amorphous Hf0.9Mg0.1O1.9/MoS2 monolayer interface by ML-r2SCAN with hybrid band edges (remark: a learned potential made the glass; this method failed a lab check) => electron barrier 2.49 eV
amorphous Nb2Si2O9 on InP by ML-r2SCAN with hybrid band edges (remark: a learned potential made the glass; this method failed a lab check) => electron barrier 1.81 eV
amorphous Y0.9Ti0.1O1.55/SiGe interface by ML-r2SCAN with hybrid band edges (remark: a learned potential made the glass; this method failed a lab check) => electron barrier 1.93 eV
amorphous Nd2O3/InGaSb2 interface by ML-r2SCAN with hybrid band edges (remark: a learned potential made the glass; this method failed a lab check; 4f levels left out) => electron barrier 2.57 eV
amorphous V2O5/GaN interface by ML-r2SCAN with hybrid band edges (remark: a learned potential made the glass; this method failed a lab check) => electron barrier 0.59 eV
amorphous LaO1.09N0.27/InP interface by ML-r2SCAN with hybrid band edges (remark: a learned potential made the glass; this method failed a lab check) => electron barrier 1.65 eV
amorphous AlO1.09N0.27/4H-SiC interface by ML-r2SCAN with hybrid band edges (remark: a learned potential made the glass; this method failed a lab check) => electron barrier 0.67 eV
amorphous Si0.7La0.3O1.85/InP interface by ML-r2SCAN with hybrid band edges (remark: a learned potential made the glass; this method failed a lab check) => electron barrier 3.75 eV
amorphous Hf0.6Al0.4O1.8/Ge interface by ML-r2SCAN with hybrid band edges (remark: a learned potential made the glass; this method failed a lab check) => electron barrier 2.87 eV
amorphous Ta2O5/GaN interface by ML-r2SCAN with hybrid band edges (remark: a learned potential made the glass; this method failed a lab check) => electron barrier 1.26 eV
amorphous Ta0.6Hf0.4O1.67N0.42 on InGaAs2 by ML-r2SCAN with hybrid band edges (remark: a learned potential made the glass; this method failed a lab check) => electron barrier 1.83 eV
amorphous Ti0.8Al0.2O1.9/Si interface by ML-r2SCAN with hybrid band edges (remark: a learned potential made the glass; this method failed a lab check) => electron barrier 0.17 eV
amorphous Y0.9Pu0.1O1.55/GaN interface by ML-r2SCAN with hybrid band edges (remark: a learned potential made the glass; this method failed a lab check) => electron barrier 1.35 eV
amorphous PN/3C-SiC interface by ML-r2SCAN with hybrid band edges (remark: a learned potential made the glass; this method failed a lab check) => electron barrier 1.99 eV
amorphous Ca2Y2O5/MoTe2 monolayer interface by ML-r2SCAN with hybrid band edges (remark: a learned potential made the glass; this method failed a lab check) => electron barrier 2.83 eV
amorphous Ti0.7Al0.3O1.35N0.34/InP interface by ML-r2SCAN with hybrid band edges (remark: a learned potential made the glass; this method failed a lab check) => electron barrier 1.18 eV
amorphous Al0.9Ga0.1S1.5 on Si by ML-r2SCAN with hybrid band edges (remark: a learned potential made the glass; this method failed a lab check) => electron barrier 1.40 eV
amorphous Ge0.8Al0.2O1.63N0.18/Si interface by ML-r2SCAN with hybrid band edges (remark: a learned potential made the glass; this method failed a lab check) => electron barrier 0.51 eV
amorphous Si0.8Zr0.2O0.76N0.76 on GaN by ML-r2SCAN with hybrid band edges (remark: a learned potential made the glass; this method failed a lab check) => electron barrier 2.07 eV
amorphous Si0.8La0.2O1.9/MoS2 monolayer interface by ML-r2SCAN with hybrid band edges (remark: a learned potential made the glass; this method failed a lab check) => electron barrier 3.01 eV
amorphous Al0.5Bi0.5O1.29N0.14/WSe2 monolayer interface by ML-r2SCAN with hybrid band edges (remark: a learned potential made the glass; this method failed a lab check) => electron barrier 0.43 eV
amorphous Al0.7P0.3O1.31N0.33 on monolayer WSe2 by ML-r2SCAN with hybrid band edges (remark: a learned potential made the glass; this method failed a lab check) => electron barrier 1.58 eV
amorphous Ho0.7Hf0.3O1.2N0.3/MoS2 monolayer interface by ML-r2SCAN with hybrid band edges (remark: a learned potential made the glass; this method failed a lab check; 4f levels left out) => electron barrier 2.88 eV
amorphous Al0.5Zn0.5O0.91N0.23/MoSe2 monolayer interface by ML-r2SCAN with hybrid band edges (remark: a learned potential made the glass; this method failed a lab check) => electron barrier 0.98 eV